Within ML-r²SCAN, V5W4Pd intermetallic (space group #123) is found to have a bare plasma frequency ωpl of 4.41 eV.

Ca8AgZn2 intermetallic (space group #12) was studied in ML-r²SCAN, where its bare plasma frequency ωpl equals 2.69 eV.

HfRhPtZn intermetallic (space group #216) was studied in ML-r²SCAN, where its bare plasma frequency ωpl equals 5.65 eV.

GaYRu2Si2 (gallium yttrium ruthenium silicide) (space group #99) was studied in ML-r²SCAN, where its bare plasma frequency ωpl equals 3.98 eV.

Within ML-r²SCAN, Y2Zr7N10 (yttrium zirconium nitride) (space group #2) is found to have a bare plasma frequency ωpl of 4.37 eV.

Within ML-r2SCAN+rVV10, La2NiSb7PdAu6 (space group #115) is found to have a bare plasma frequency ωpl of 3.64 eV.

Within ML-r²SCAN, Zn3Cu2Ni16Pd18 intermetallic (space group #71) is found to have a bare plasma frequency ωpl of 4.75 eV.

Within ML-r2SCAN+rVV10, CuTiSe2 (copper titanium selenide) (space group #156) is found to have a bare plasma frequency ωpl of 1.38 eV.

Within ML-r²SCAN, Y3Zn3In2 intermetallic (space group #63) is found to have a bare plasma frequency ωpl of 2.71 eV.

LaCaRhCu intermetallic (space group #38) was studied in ML-r²SCAN, where its bare plasma frequency ωpl equals 3.54 eV.

Pd8AsTe2 (space group C2/m) was studied in ML-r²SCAN, where its bare plasma frequency ωpl equals 3.66 eV.

Within ML-r²SCAN, Fe2RuPd5 intermetallic (space group #187) is found to have a bare plasma frequency ωpl of 4.22 eV.